* amorphous (SiO₂)₀.₅₈₇(B₂O₃)₀.₁₄₄(Al₂O₃)₀.₁₀₆(GeO₂)₀.₁₆₃: ML-r2SCAN (remark: a learned potential made the glass) static dielectric constant 4.4
* amorphous Si85Na15 oxide: ML-r2SCAN (remark: a learned potential made the glass) static dielectric constant 4.6
* amorphous (SiO₂)₀.₇₂₆(ZrO₂)₀.₂₂₁(B₂O₃)₀.₀₅₃: ML-r2SCAN (remark: a learned potential made the glass) static dielectric constant 5.7
* amorphous Hf₀.₅₆Zr₀.₂₄Y₀.₁₁In₀.₀₉O₁.₀₅₁N₀.₅₆₆: ML-r2SCAN (remark: a learned potential made the glass) static dielectric constant 24
* amorphous Hf86Si14 oxynitride with 50% N: ML-r2SCAN (remark: a learned potential made the glass) static dielectric constant 22
* amorphous (Y₂O₃)₀.₅₉₇(ZrO₂)₀.₃₁₉(La₂O₃)₀.₀₈₄: ML-r2SCAN (remark: a learned potential made the glass) static dielectric constant 20
* amorphous Ga₂₀Ge₆Si₁₇S₅₇: ML-r2SCAN (remark: a learned potential made the glass) static dielectric constant 9
* amorphous Mo48Si43K9 oxide: ML-r2SCAN (remark: a learned potential made the glass) static dielectric constant 7.4
* amorphous Zr66Si25Zn9 oxide: ML-r2SCAN (remark: a learned potential made the glass) static dielectric constant 17
* amorphous (In₂O₃)₀.₆₂₆(ZnO)₀.₂₆(GeO₂)₀.₁₁₄: ML-r2SCAN (remark: a learned potential made the glass) static dielectric constant 15
* amorphous Si75La25 oxynitride with 48% N: ML-r2SCAN (remark: a learned potential made the glass) static dielectric constant 12
* amorphous (SiO₂)₀.₄₇₇(Y₂O₃)₀.₁₆₃(HfO₂)₀.₂₃₃(SrO)₀.₁₂₈: ML-r2SCAN (remark: a learned potential made the glass) static dielectric constant 11
* amorphous Zr₀.₆₂Ba₀.₃₈O₀.₆₆₄N₀.₆₃₈: ML-r2SCAN (remark: a learned potential made the glass) static dielectric constant 21
* amorphous Si74Al18B8 oxide: ML-r2SCAN (remark: a learned potential made the glass) static dielectric constant 4.2
* amorphous (TiO₂)₀.₈₆₃(Al₂O₃)₀.₀₉₃(ZrO₂)₀.₀₄₄: ML-r2SCAN (remark: a learned potential made the glass) static dielectric constant 26
* amorphous Si₀.₇₉Ta₀.₁₇La₀.₀₄O₀.₈₂₆N₀.₈₂₆: ML-r2SCAN (remark: a learned potential made the glass) static dielectric constant 9